formula	symmetry	method	maximum Drude plasma frequency [eV]
orthorhombic Sr4AgInO	Cmcm, no. 63	ML-r2SCAN	2.51
tetragonal Ba7Tm4In36B14Rh	P4/mmm, no. 123	ML-r2SCAN	3.80
tetragonal HfPd	P4/nmm, no. 129	ML-r2SCAN	4.99
tetragonal BaLaNiO4	I4mm, no. 107	ML-r2SCAN+U	2.29
rhombohedral TaCuBi6	R-3, no. 148	ML-r2SCAN+rVV10	4.18
orthorhombic LaZn5Ga6Au3	Imm2, no. 44	ML-r2SCAN	5.48
hexagonal BaBe2Cu2IrS3	P-62m, no. 189	ML-r2SCAN	4.10
Zr4InN2	R-3m	ML-r2SCAN	3.49
monoclinic Sr6Al3Ag4Pt	P21/c, no. 14	ML-r2SCAN	2.39
tetragonal BaCuS2	P4/nmm, no. 129	ML-r2SCAN+rVV10	3.63
tetragonal Dy2GeN3	P-4m2, no. 115	ML-r2SCAN	4.83
MgYPd5Ge2	P4/mmm	ML-r2SCAN	4.41
rhombohedral HfZr2NbZn8	R3m, no. 160	ML-r2SCAN	3.06
Fe4Ni5Ga	P4/mmm	ML-r2SCAN	6.47
orthorhombic Mg12Pd13Au12	Pnnm, no. 58	ML-r2SCAN	5.68
ScFePd6	P4/mmm	ML-r2SCAN	4.34
monoclinic Mn2ZnCo2Tc4Ni24	C2/m, no. 12	ML-r2SCAN	2.40
rhombohedral CuCo3Pd2Se8	R3m, no. 160	ML-r2SCAN	2.95
monoclinic Hf4AsTe5	C2/m, no. 12	ML-r2SCAN+rVV10	3.60
rhombohedral CuCo3Pd2O8	R3m, no. 160	ML-r2SCAN	1.65
rhombohedral BaMg2Zn9	R-3m, no. 166	ML-r2SCAN	4.81
orthorhombic Hf2Sc6CuAu2	Pmna, no. 53	ML-r2SCAN	2.28
orthorhombic Y5AgZn4	Fddd, no. 70	ML-r2SCAN	3.52
orthorhombic La7Co2Cu2Pt2	Imm2, no. 44	ML-r2SCAN	2.32